Estimated by a model fitted to DFT

1. fcc Th(100)/tetragonal ZnF₂(110): surrogate r²SCAN+rVV10 (remark: this method failed a lab check: work of separation) interfacial work of separation 2.34 J/m^2
2. Fm-3m PrH2(111) on P42/mnm RuO2(110): surrogate r²SCAN+rVV10 interfacial work of separation 3.61 J/m^2
3. bcc W(110)/cubic AgBr(100): surrogate r²SCAN+rVV10 (remark: this method failed a lab check: work of separation) interfacial work of separation 1.76 J/m^2
4. cubic PbSe(100)/tetragonal Ca₂ZnN₂(001): surrogate r²SCAN+rVV10 interfacial work of separation 0.65 J/m^2